Machine-learning estimates, not calculations

* beta-trisilicon tetranitride, K_Si–H_i: ML-estimated HSE binding energy of the complex ((K_Si–H_i) (q = -1) from K_Si (q = -2) + H_i (q = +1), energy released on pairing) 2.73 eV
* sapphire (aluminium oxide), As_O–Zr_Al: ML-estimated HSE binding energy of the complex ((As_O–Zr_Al) (q = -2) from As_O (q = -1) + Zr_Al (q = -1), energy released on pairing) 0.45 eV